These calculated values have been blurred a little, so none is exact

[approximate HSE] ferroelectric orthorhombic hafnium(IV) oxide, nitrogen-for-oxygen substitution neighboring a nitrogen-for-oxygen substitution: (2-/+) thermodynamic transition level above the valence band edge = 2.97 eV
[approximate HSE] HfZrO4 in Pc, F on O's site next to Ti on Hf's site, an ordered alloy: (+/2+) thermodynamic transition level above the valence band edge = 0.36 eV
[approximate HSE] zircon-type hafnium(IV) silicate, nitrogen-for-oxygen substitution neighboring a nitrogen-for-oxygen substitution: (+/2+) thermodynamic transition level above the valence band edge = 2.55 eV
[approximate HSE] corundum (aluminum(III) oxide), fluorine-for-oxygen substitution neighboring a zirconium-for-aluminum substitution: (0/+) thermodynamic transition level above the valence band edge = 6.76 eV
[approximate HSE] diamond cubic Si in Fd-3m, Sn on Si's site next to Zn on Si's site: (-/0) thermodynamic transition level above the valence band edge = 0.85 eV
[approximate HSE] aluminium nitride (AlN), boron-for-aluminum substitution neighboring a silicon-for-aluminum substitution: (+/2+) thermodynamic transition level above the valence band edge = 0.12 eV
[approximate HSE] alpha-quartz silicon(IV) oxide in P3₂21, arsenic-for-silicon substitution neighboring a boron-for-silicon substitution: (0/+) thermodynamic transition level above the valence band edge = 0.71 eV
[approximate HSE] 4H-carborundum in P6₃mc, aluminum-for-silicon substitution neighboring a beryllium-for-silicon substitution (remark: Al_Si–Be_Si(+1) may not be converged; at or just beyond a band edge in HSE06): (0/+) thermodynamic transition level above the valence band edge = -0.06 eV